Surrogate-model predictions

Formula	Space group	System	Method	Remark	Result
wurtzite GaN	-	Sr on the Ga sublattice in the first coordination shell of the Na_i defect	estimated HSE06	shallow levels aren't counted	transition level above valence band (+1/0) 0.33 eV
diamond	-	single Pt atom replacing C adjacent to S occupying one C site	ML-estimated HSE06	shallow levels aren't counted	ε(-1/-2) − E_V 5.07 eV
w-AlN	-	Ag on Al's site next to interstitial Cl	surrogate HSE06	-	binding energy (positive if they attract) (Ag_Al(-2) + Cl_i(-1) → Ag_Al–Cl_i(-3)) -0.29 eV
sapphire (Al2O3)	-	one F atom in place of a host O atom directly beside Nb at a site normally held by Al	ML-estimated HSE06	shallow levels aren't counted	thermodynamic +3/+2 level above the valence band 3.24 eV
o-HfO2	Pca21	complex of substitutional silver on the hafnium sublattice and tantalum substituting for hafnium	ML-predicted HSE06	-	energy lowering upon pairing, Ag_Hf(-3) + Ta_Hf(-3) → Ag_Hf–Ta_Hf(-6) -0.92 eV
diamond cubic Si	Fd-3m	Ag substituting for Si paired with one Ni atom in an interstitial position at nearest-neighbour distance	ML-estimated HSE06	-	pair binding energy at total charge +1 0.84 eV
zinc-blende SiC	-	Ga occupying one Si site in the first coordination shell of O substituting for C	ML-estimated HSE06	-	binding energy of the complex formed via Ga_Si(-1) + O_C(+2) → Ga_Si–O_C(+1) 1.81 eV
alpha-quartz SiO2	P3221	yttrium on the silicon site beside a cadmium atom occupying a silicon site	estimated HSE06	shallow levels aren't counted	+1/0 charge-state transition energy above the VBM 1.2 eV